| formula | symmetry | case | functional | CBM depth below vacuum [eV] |
|---|---|---|---|---|
| CaO | Pbcm | (111) surface, from the bulk band edges | ML-hybrid DFT (HSE06) | -0.60 |
| strontium phosphate | R-3m | (0001) face, from the bulk band edges | ML-DFT (r2SCAN) | -1.63 |
| Ag2CdGeS4 | I-4 | (110) face, from the bulk band edges | ML-DFT (r2SCAN) | 5.03 |
| Al4Ga6Cu5Ni4P5S6 | P21 | (10-2) face, from the bulk band edges | ML-r2SCAN+rVV10 | 4.44 |
| Na2InBSe4 | I-4 | (110) face, from the bulk band edges | ML-hybrid DFT (HSE06) | 2.76 |
| Ni6Ag6Te2SO18 | I4/mmm | (001) face, from the bulk band edges | ML-r2SCAN+U | 4.13 |
| bismuth iron oxide Bi3FeO6 | Cmc21 | (110) face, from the bulk band edges | ML-DFT (r2SCAN) | 3.20 |
| barium aluminum nitride Ba6AlN5 | P63/mcm | (10-12) face, from the bulk band edges | ML-DFT (r2SCAN) | 1.16 |
| AgAsF6 | P42/mcm | (102) surface, from the bulk band edges | ML-hybrid DFT (HSE06) | 4.91 |
| rubidium gold fluoride RbAuF6 | R-3 | (10-10) face, from the bulk band edges | ML-DFT (r2SCAN) | 6.53 |
| CuOF | P-1 | (010) face, from the bulk band edges | ML-DFT (r2SCAN) | 6.90 |
| ZnAl2TeS3 | P1 | (001) surface, from the bulk band edges | ML-hybrid DFT (HSE06) | 3.76 |
| SnFe(BO3)2 | P2/m | (001) face, from the bulk band edges | ML-r2SCAN+U | 3.58 |
| LaSiO3H | P-62c | (0001) face, from the bulk band edges | ML-hybrid DFT (HSE06) | 0.58 |
| BaSb2O6 | P-31m | (10-11) surface, from the bulk band edges | ML-DFT (r2SCAN) | 3.91 |
| yttrium nickel indium sulfide Y3NiInS7 | P63 | (10-10) face, from the bulk band edges | ML-DFT (r2SCAN) | 4.31 |